Surrogate-model predictions

Within estimated r2SCAN, diffusing Br interstitials, q = -1 in AlAs (zinc-blende) is found to have a diffusion barrier of 1.04 eV.